Compound, Symmetry, Theory, Result
P-4m2 InGaAs2(100) [zincblende (110)] on Ia-3 Lu2O3(100), -, ML-r²SCAN+rVV10 with HSE06 band edges, conduction offset (film less substrate) -2.5 eV
monoclinic KHg3F7, "C2/m, no. 12", ML-r²SCAN+SOC, r2SCAN gap with the coupling 1.6 eV